compound	space group	functional	electronic permittivity
Li2CuVS4	P-42m	ML-r²SCAN	4.22
calcium heptafluorotantalate (CaTaF7)	No. 11	ML-r²SCAN	2.43
RbSr2CoSi2O8	No. 2	ML-r²SCAN	3.30
Bi4SnTe7	P-3m1	ML-r2SCAN and r2SCAN+rVV10	27.3
HfCrCoH2Cl12	No. 166	ML-r2SCAN+U+rVV10 and HSE06	3.37
Sc2ThS5	Pnma	ML-r²SCAN	8.5
Cs4K8Cu4Se5O5	P21/c	ML-HSE06	3.58
TmY15O24	No. 5	ML-HSE06	3.55